Ga$_{2}$S$_{3}$ (P-31m, no. 162) by ML-HSE06 with spin-orbit coupling where it matters, averaged at 300 K, over all directions -> avg. m$_{h}$* at the HSE06 level 1.15 m_0
Pb3Ga2Ge4O14 (P321) by ML-r2SCAN -> hole effective mass m$_{p}$* 2.30 m_0
AlRbC$_{8}$O$_{8}$ (Cmcm, no. 63) by ML-r2SCAN -> hole effective mass m$_{p}$* 5.6 m_0
CdMg$_{2}$Br$_{6}$ (P-31m, no. 162) by ML-r2SCAN+rVV10 -> hole effective mass m$_{p}$* 1.99 m_0
NbScRa$_{2}$O$_{6}$ (Fm-3m, no. 225) by ML-r2SCAN, averaged at 300 K, over all directions -> average hole effective mass 2.27 m_0
TiSrTeO$_{5}$ (P4/mmm, no. 123) by ML-r2SCAN -> hole effective mass m$_{p}$* 1.14 m_0
Zr$_{3}$PtBa$_{4}$O$_{12}$ (P-1, no. 2) by ML-r2SCAN -> hole effective mass m$_{p}$* 3.5 m_0
Ba$_{2}$CdO$_{6}$H$_{6}$ (P2$_{1}$/c, no. 14) by ML-r2SCAN -> hole effective mass m$_{p}$* 5.1 m_0